amorphous aluminum tantalum yttrium oxide (Ta/(Al+Ta+Y) = 0.3, Y/(Al+Ta+Y) = 0.3) by ML-r2SCAN+rVV10 (remark: a learned potential made the glass) => density 5.72 g/cm³
HgAl2S4 [I-4, tetragonal], aluminum-site vacancy (V_{Al}) by ML-r2SCAN+rVV10 with HSE06 band edges (remark: further charges may be stable) => transition level above valence band (+1/0) 1.44 eV
Cs3Lu(PO4)2 [P2_1/m, monoclinic] by ML-r²SCAN => formation energy -2.80 eV per atom
MnRhAs2 [Pmc2_1, orthorhombic] by ML-r²SCAN => bulk modulus 102 GPa
orthorhombic SrZrO3 (001) with a NbAs (001) overlayer by ML-r2SCAN+rVV10 with HSE06 band edges (remark: this method failed a lab check) => electron barrier 0.90 eV
Sr2Ni3Pd [R-3m, rhombohedral] by ML-r²SCAN => plasma frequency 3.05 eV
RaSi4O9 [P-6c2, hexagonal], vacancy-mediated radium self-diffusion, ion charge: 2, path: the easiest by ML-HSE06 on a learned potential's paths => migration barrier 2.03 eV
SrGeO2 [Pnma, orthorhombic] by ML-r²SCAN => bulk modulus 57 GPa